Estimates for ideal, clean interfaces

formula & method & work of separation [J/m²] \\
\hline
VB(010) [Cmcm] deposited on PrPt₂(110) [Fd3̄m] & surrogate r2SCAN+rVV10 & 3.99 \\
SrMoO₄(001) [I4₁/a] deposited on CaO(100) [Fm3̄m] & surrogate r2SCAN+rVV10 & 0.56 \\